Estimates for ideal, clean interfaces

Compound	Method	Remark	Work of separation [J/m²]
Fm-3m protactinium nitride (100)/Fm-3m copper(110)	ML-estimated r2SCAN+rVV10	-	2.25
Cmmm Nb5B6(010) on I4/mmm Ca4Sb2O(001)	ML-estimated r2SCAN+rVV10	this method failed a lab check: work of separation	2.01
P4/mcc niobium tetratelluride (100)/I4/mmm tungsten disilicide (001)	ML-estimated r2SCAN+rVV10	-	0.93
Pnma nickel germanide (011)/Pm-3m FeNi3(100)	ML-estimated r2SCAN+rVV10	-	3.41
Amm2 potassium niobate (100)/P4/nmm praseodymium oxychloride (001)	ML-estimated r2SCAN+rVV10	-	0.33
P-3m1 tantalum hemicarbide (0001)/P-6m2 niobium nitride (10-11)	ML-estimated r2SCAN+rVV10	-	4.62
Fm-3m potassium sulfide (111)/Pmc2_1 AlGaN2(010) [wurtzite (10-10)]	ML-estimated r2SCAN+rVV10	-	0.69
Fd-3m YRh2(100)/I-4 zinc aluminum telluride (100)	ML-estimated r2SCAN+rVV10	this method failed a lab check: work of separation	2.09
P2/c zinc tungstate (010)/Pmc2_1 AlGaN2(010) [wurtzite (10-10)]	ML-estimated r2SCAN+rVV10	-	1.78
Pm-3m ThRh3(110)/Fd-3m zinc gallate (110)	ML-estimated r2SCAN+rVV10	this method failed a lab check: work of separation	3.11
Pm-3m YAg(100)/R-3c gallium oxide (01-12)	ML-estimated r2SCAN+rVV10	this method failed a lab check: work of separation	3.47
Fm-3m terbium monotelluride (100)/Fm-3m sodium chloride (100)	ML-estimated r2SCAN+rVV10	this method failed a lab check: work of separation	0.23